A fitted model's guesses for possibly hypothetical materials (not calculations).

CaLaAgSe3 (space group P21/m) | ML-r²SCAN + SOC | valence-band spin splitting: 0.00 meV
orthorhombic Nb2Bi2PbO9 | ML-r²SCAN + SOC | valence-band spin splitting: 1.70 meV
LiI4 (space group P1) | ML-r²SCAN + SOC | valence-band spin splitting: 14.95 meV
B11H8Br3O7Mo (space group P-1) | ML-r²SCAN + SOC | valence-band spin splitting: 0.00 meV
Fr3As2Br9 (space group P-3m1) | ML-r²SCAN + SOC | valence-band spin splitting: 0.00 meV
ZrHfGeO6 (space group P321, #150) | ML-r²SCAN + SOC | valence-band spin splitting: 3.57 meV
Fr2YInBr6 (space group Fm-3m) | ML-r²SCAN + SOC | valence-band spin splitting: 0.00 meV
Ba3Sr21Al17Sb28P5 (space group C2/c) | ML-r²SCAN + SOC | valence-band spin splitting: 0.00 meV
Al16Gd8La8O47 (space group Pm, #6) | ML-r²SCAN + SOC | valence-band spin splitting: 0.03 meV
Ag3RbSiO4 (space group I41/a, #88) | ML-r²SCAN + SOC | valence-band spin splitting: 0.00 meV
Cs4Ag2SbP (space group Amm2) | ML-r²SCAN + SOC | valence-band spin splitting: 2.84 meV
C7H9BrN4O4S (space group P-1, #2) | ML-r²SCAN + SOC | valence-band spin splitting: 0.00 meV